Learned estimates of DFT results for known or invented materials:

Formula	Space group	Case	Functional	Remark	Result
In0.1875Ga0.8125As/In0.375Al0.625As0.4375Sb0.5625 on GaSb(001)	-	-	ML-HSE06 with spin–orbit coupling	this method failed a lab check	valence band discontinuity ΔEv (positive if higher in the first layer) 0.17 eV
V3Ir on InGaAs2(001)	-	-	ML-r2SCAN meta-GGA	-	areal energy density of the interface 1.21 J/m²
amorphous Te71In12Ge11S6	-	-	ML-r²SCAN+rVV10	a learned potential made the glass	E 21.9 GPa
ScMgRh4Ga2 intermetallic	P4/mmm, No. 123	-	ML-r2SCAN meta-GGA	-	predicted band-gap energy 0.00 eV
strontium magnesium aluminum arsenide Sr2MgAl2As4	C2/m, No. 12	(001)-oriented surface, from the bulk band edges	ML-HSE06 hybrid DFT	-	ionization energy 2.91 eV
Sc3Si5 on GaN(000-1)	-	-	ML-r²SCAN with HSE06 band edges	this method failed a lab check	electron barrier height 0.08 eV
calcium indium nitride CaIn2N2	R-3m, No. 166	(10-14)-oriented surface, from the bulk band edges	ML-HSE06 hybrid DFT	-	ionization energy 3.80 eV
amorphous Zn0.89Sr0.11O	-	-	ML-r²SCAN+rVV10	a learned potential made the glass	E 80 GPa
barium erbium vanadium oxide Ba2ErVO6	Fm-3m, No. 225	-	ML-r2SCAN meta-GGA	-	effective hole mass 2.32 mₑ
face-centered cubic Au(111)/trigonal La2O3(0001) junction, lattice match 3	-	-	ML-r²SCAN+rVV10	this method failed a lab check	ideal work of separation 0.80 J/m²
Ba1 C4 Lu1 N7	P6_3mc, No. 186	-	ML-r2SCAN meta-GGA	-	effective hole mass 2.81 mₑ
Cl2 F2 Hg1 K2	I4/mmm, No. 139	-	ML-HSE06 hybrid DFT	-	predicted band-gap energy 3.75 eV
I4/mmm ZrAl3(001) on Cmce Ba2PdF6(100)	-	-	ML-r²SCAN+rVV10 with HSE06 band edges	this method failed a lab check	electron barrier height 1.11 eV
magnesium manganese mercury iodide MgMnHgI6	Amm2, No. 38	(111)-oriented surface	ML-r²SCAN+rVV10	-	surface energy σ 0.20 J/m²
barium platinum vanadium oxide BaPt2V2O8	C2/m, No. 12	-	ML-HSE06 hybrid DFT	-	ion-clamped dielectric constant 4.39
cesium magnesium chloride Cs2MgCl4	Pnma, No. 62	(101)-oriented surface, from the bulk band edges	ML-r²SCAN+rVV10	-	ionization energy 7.20 eV